monoclinic Au3Ge2P4 (C2/c) | ML-r²SCAN | minimum unscreened ħω_p over polarizations 2.33 eV